Estimated by a model fitted to DFT

{"compound": "4H-SiC", "system": "In_C-S_C complex", "method": "estimated HSE06", "remark": "shallow levels aren't counted", "0/-1 thermodynamic level (from VBM) [eV]": 3.01}
{"compound": "c-Si", "system": "Na atom at an interstitial site beside a Cu interstitial", "method": "ML-predicted HSE06", "remark": "shallow levels aren't counted", "transition level above valence band (+2/+1) [eV]": 0.63}
{"compound": "HfZrO4", "space_group": "Pc", "system": "Fe on Hf's site next to Mg on Hf's site, an ordered alloy", "method": "ML-predicted HSE06", "remark": "shallow levels aren't counted", "ε(-4/-5) above the valence band maximum [eV]": 5.58}
{"compound": "baddeleyite-type HfO2", "system": "one Cr atom in an interstitial position with interstitial F as its nearest neighbour", "method": "ML-predicted HSE06", "remark": "shallow levels aren't counted", "+1/0 level relative to the VBM [eV]": 3.08}
{"compound": "wurtzite AlN", "system": "Sn on Al's site next to interstitial Cr", "method": "ML-HSE06", "remark": "shallow levels aren't counted", "+1/0 thermodynamic level (from VBM) [eV]": 4.03}
{"compound": "β-Ga2O3", "space_group": "C2/m", "system": "N in place of one O atom next to P on the Ga site", "method": "estimated HSE06", "remark": "shallow levels aren't counted", "+3/+2 level, VBM-referenced [eV]": 0.83}